Estimates, from a fitted model

Columns: ML-estimated band gap [eV]; ML-estimated Debye characteristic temperature [K]; ML-estimated thermal conductivity [W/(m K)]
BaCuSeN0.15F0.85 [P4/nmm] is 2.43 244 1.1
Cu2Al2GeSe6 is 1.82 259 1.6
Mg0.85Be0.15F2 is 11.73 600 9
Na2Cd0.8Zn0.2SnS4 is 2.56 210 1.8
Ga0.05Si0.95 is 0.99 566 28
SbScZnSe4 is 1.09 220 0.9
SrCdSi0.25Ge0.75S4 is 3.26 262 1.0
K0.99Rb2Na0.01BiCl6 is 3.27 161 0.50